formula & space group & system & functional & remark & result \\
\hline
antifluorite Na$_{2}$Te(110) on top of hexagonal WC(10$\bar{1}$1), lattice match 2 & - & - & ML-r2SCAN+rVV10 & this method failed a lab check & work of separation 1.3 J/m2 \\
MgSi$_{16}$O$_{32}$ & #10 & neutral oxygen vacancy, O-rich & ML-r²SCAN & - & defect formation energy 5.1 eV \\
Al$_{0.75}$Ga$_{0.25}$P$_{0.625}$Sb$_{0.375}$–In$_{0.3125}$Ga$_{0.6875}$P heterointerface grown on GaAs(001) & - & - & ML-HSE06 + spin-orbit coupling & this method failed a lab check & barrier height for electrons going from Al$_{0.75}$Ga$_{0.25}$P$_{0.625}$Sb$_{0.375}$ to In$_{0.3125}$Ga$_{0.6875}$P 0.1 eV \\
neodymium oxyselenide (Nd$_{2}$O$_{2}$Se) & #164 & - & ML-r2SCAN, without spin-orbit coupling, over all directions & - & CBM effective mass 0.6 m₀ \\